Machine-learning estimates, not calculations

We ran ML-estimated HSE06 on interstitial Li paired with Ta at a site normally held by Hf at nearest-neighbour distance in polar orthorhombic HfO2 [Pca21] and found that its defect-pair binding energy for Ta_Hf(-4) + Li_i(-1) → Ta_Hf–Li_i(-5) is 0.74 eV.
We ran surrogate HSE06 on a complex of As in place of one Si atom and S substituting for C in 3C-SiC and found that its binding energy (attraction positive) for As_Si(+1) + S_C(+2) + 2 e⁻ → As_Si–S_C(+1) is -0.1 eV.